Rough figures, taken from calculations and perturbed at random

cubic indium oxide, Al_In-Al_In complex by approximate HSE06 hybrid DFT => Eb (Fermi level in the middle of the gap, energy released on pairing) -0.42 eV
beta-Ga2O3 [C2/m], Ti on Ga's site next to interstitial H by approximate HSE06 hybrid DFT => Eb (Fermi level at the conduction band minimum, energy released on pairing) -0.11 eV
4H-silicon carbide, Cᵢ-Nᵢ complex by approximate HSE06 hybrid DFT (remark: N_i can rearrange into a lower defect) => Eb (Fermi level at the conduction band minimum, energy released on pairing) 1.84 eV
GaN (gallium nitride), migration of the As_N–Vac_N pair, charge state +1 by approximate HSE06 hybrid DFT => energy barrier for three-dimensional migration 4.26 eV
β-silicon nitride, C_Si-Vac_Si complex by approximate HSE06 hybrid DFT (remark: the host may rearrange around C_Si–v_Si(-1); C_Si–v_Si can rearrange into a lower defect) => (0/-) acceptor level above the valence band 1.24 eV
HfO2 [Pca21], Sr on Hf's site next to a vacancy of O by approximate HSE06 hybrid DFT => (0/-) acceptor level above the valence band 4.69 eV
monoclinic zirconia [#14], Al_Zr-Vac_O complex by approximate HSE06 hybrid DFT => Eb ((Al_Zr-Vac_O)• formed from Al_Zr′ + Vac_O••, energy released on pairing) 1.29 eV
Ge (germanium), Vac_Ge-Liᵢ complex by approximate HSE06 hybrid DFT (remark: the atom fills the vacancy) => Eb (Fermi level at the valence band maximum, energy released on pairing) 0.54 eV
hexagonal lanthanum oxide [#164], F_O-Zr_La complex by approximate HSE06 hybrid DFT => Eb ((F_O-Zr_La)•• formed from F_O• + Zr_La•, energy released on pairing) 0.01 eV
HfZrO₄ (HZO) [#7], W_Hf-Hᵢ complex, chemically ordered alloy by approximate HSE06 hybrid DFT => (3+/2+) triple donor level above the valence band 3.34 eV
GaAs (gallium arsenide), In_Ga-O_As complex by approximate HSE06 hybrid DFT => Eb ((In_Ga-O_As)• formed from In_Ga× + O_As•, energy released on pairing) -0.02 eV
Si (silicon), Bi_Si-N_Si complex by approximate HSE06 hybrid DFT => Eb (neutral defects, energy released on pairing) 1.82 eV
ordered zinc-blende GeSi [#216], interstitial Zr (Zrᵢ) diffusion, charge state 0, unpaired electrons: 2 by approximate r2SCAN meta-GGA => energy barrier for three-dimensional migration 2 eV
MgO (magnesium oxide), Ga_Mg-Vac_O complex by approximate HSE06 hybrid DFT => (3+/2+) triple donor level above the valence band 2.32 eV
ZnO (zinc oxide), Cu_Zn-Vac_Zn complex by approximate HSE06 hybrid DFT => Eb ((Cu_Zn-Vac_Zn)′′ formed from Cu_Zn× + Vac_Zn′′, energy released on pairing) 0.04 eV
GaSb (gallium antimonide), Vac_Sb by approximate HSE06 hybrid DFT (remark: v_Sb(-1) can rearrange into a lower defect; v_Sb can rearrange into a lower defect) => (+/-) transition level above the valence band 0.11 eV